# Machine-learning estimates for known or invented materials (not simulated directly)

ML-r²SCAN on a learned potential's paths predicts that vacancy-mediated O self-diffusion in SrAl12O19 in P63/mmc, #194 (ion charge: -2, path: the easiest) has a migration energy of 1.44 eV.
ML-r²SCAN on a learned potential's paths predicts that vacancy-mediated In self-diffusion in GaIn3P4 in P-43m, #215 (ion charge: 3, path: the easiest) has a migration energy of 1.70 eV.
ML-r²SCAN+rVV10 on a learned potential's paths gives vacancy-mediated Sb self-diffusion in Ge3Bi2Sb6 in R-3m, #166 (path: the easiest) a migration energy of 0.73 eV.
ML-HSE06 on a learned potential's paths predicts that La migration by the vacancy mechanism in LaAgO2 in Cmcm (charge: 2, path: the easiest) has a migration energy of 1.91 eV.
ML-HSE06 on a learned potential's paths gives vacancy-mediated Te self-diffusion in SiTiTe4 in P-1, #2 (ion charge: -2, path: the easiest) a migration energy of 0.91 eV.
ML-HSE06 on a learned potential's paths gives vacancy-mediated Cs self-diffusion in CsLiO4 in P21/c, #14 (ion charge: 3, path: the easiest) a migration energy of 0.39 eV.
ML-r²SCAN on a learned potential's paths predicts that O migration by the vacancy mechanism in Ga3FeO6 in R-3 (charge: -2, path: the easiest) has a migration energy of 1.10 eV.
ML-r²SCAN on a learned potential's paths gives Fe migration by the vacancy mechanism in FeCo5 in P-1 (path: the easiest) a migration energy of 1.10 eV.
ML-r²SCAN on a learned potential's paths predicts that interstitial Rh diffusion in Rh in P63/mmc, #194 (path: the easiest) has a migration energy of 0.44 eV.
ML-HSE06 on a learned potential's paths predicts that interstitial Au diffusion in Pt2AuS4 in P2/m, #10 (ion charge: 1, path: the easiest) has a migration energy of 0.46 eV.
ML-r²SCAN on a learned potential's paths predicts that vacancy-mediated Hf self-diffusion in Hf8Ni2Bi in C2/m, #12 (path: the easiest) has a migration energy of 0.82 eV.
ML-r²SCAN on a learned potential's paths gives Ho migration by the interstitial mechanism in Ho2O2Se in P-3m1 (charge: 1, path: the easiest) a migration energy of 1.92 eV.
ML-r²SCAN on a learned potential's paths predicts that vacancy-mediated Mg self-diffusion in Mg2GeO4 in Pnma, #62 (ion charge: 2, path: the easiest) has a migration energy of 0.79 eV.
ML-r²SCAN on a learned potential's paths predicts that vacancy-mediated W self-diffusion in W2B in I4/mcm, #140 (path: the easiest) has a migration energy of 2.90 eV.
ML-r²SCAN+rVV10 on a learned potential's paths gives Cu migration by the vacancy mechanism in Cu2GeS3 in Cmc21 (charge: 2, path: the easiest) a migration energy of 0.77 eV.
ML-HSE06 on a learned potential's paths gives Bi migration by the interstitial mechanism in Bi2OSe2 in P4/nmm (charge: 3, path: the easiest) a migration energy of 0.84 eV.
ML-HSE06 on a learned potential's paths gives vacancy-mediated Li self-diffusion in Li2Bi2O7 in Imma, #74 (ion charge: 2, path: the easiest) a migration energy of 0.75 eV.
ML-r²SCAN on a learned potential's paths predicts that B migration by the vacancy mechanism in InB3O6 in Ibam (charge: 2, path: the easiest) has a migration energy of 1.85 eV.
ML-HSE06 on a learned potential's paths predicts that vacancy-mediated Se self-diffusion in RbCu2VSe2S2 in Ama2, #40 (ion charge: 1, path: the easiest) has a migration energy of 0.93 eV.
ML-r²SCAN on a learned potential's paths gives vacancy-mediated Sr self-diffusion in Sr2TiO4 in P4122, #91 (ion charge: 2, path: the easiest) a migration energy of 1.05 eV.
ML-r²SCAN on a learned potential's paths predicts that vacancy-mediated O self-diffusion in YInO3 in Pnma, #62 (ion charge: -2, path: the easiest) has a migration energy of 0.46 eV.
ML-r²SCAN on a learned potential's paths gives interstitial Mn diffusion in Mn3ZnF8 in P21/c, #14 (ion charge: 2, path: the easiest) a migration energy of 1.04 eV.
ML-HSE06 on a learned potential's paths predicts that vacancy-mediated Nd self-diffusion in NdInO3 in R3c, #161 (ion charge: -1, path: the easiest) has a migration energy of 3.02 eV.
ML-r²SCAN on a learned potential's paths predicts that vacancy-mediated Sr self-diffusion in Sr3(BH4)3(BO3) in Cmc21, #36 (ion charge: 2, path: the easiest) has a migration energy of 1.48 eV.